Predictions of a model fitted to DFT for possibly hypothetical materials.

[ML-r2SCAN] Ba6Te3SeS2 (C2/m): high-frequency dielectric constant ε∞ (r2SCAN) = 5.03
[ML-r²SCAN and r²SCAN+rVV10] WSeS (P-6m2): ε∞ = 11.4
[ML-r²SCAN+U and HSE06] BaSrMn3As4O16 (P-1): ε∞ = 3.20
[ML-r²SCAN+rVV10 and HSE06] SrYbI4 (P2/m): ε∞ = 3.42
[ML-HSE06] ZnSc2O4 (Fd-3m): ε∞ = 3.85
[ML-r2SCAN] KHgBr3 (P4/mmm): high-frequency dielectric constant ε∞ (r2SCAN) = 4.25
[ML-HSE06] SrNiSi2O6 (Cmcm): ε∞ = 2.85
[ML-HSE06] LaZnPO (R-3m): ε∞ = 7.35